Calculated results with some random noise added

Task: estimate the approximate HSE06 result for Zn on Al's site next to Zr on Al's site in wurtzite AlN [P63mc].
Answer: association energy (($\mathrm{Zn_{Al}}$–$\mathrm{Zr_{Al}}$)$^{+}$ formed from $\mathrm{Zn_{Al}}^{0}$ + $\mathrm{Zr_{Al}}^{+}$, isolated defects minus complex) 0.07 eV

Task: estimate the approximate HSE06 result for In on Hf's site next to Nb on Hf's site in monoclinic HfO2 [P21/c].
Answer: association energy (($\mathrm{In_{Hf}}$–$\mathrm{Nb_{Hf}}$)$^{+}$ formed from $\mathrm{In_{Hf}}^{0}$ + $\mathrm{Nb_{Hf}}^{+}$, isolated defects minus complex) -0.02 eV